## Cd₂AlAsS₂ [Cmc2₁], Vac_As, in the growth limit that most favours this defect
ML-r2SCAN with HSE06 band edges results
remark: further charges may be stable
E_form (EF at midgap): 2.19 eV

## Fe2SeS3 [P21], Ir on Fe's site
an ML model of the study of a defect (r2SCAN, against HSE06's band edges) results
remark: further charges may be stable
mid-gap defect formation energy in the most favourable chemical-potential limit: 0.54 eV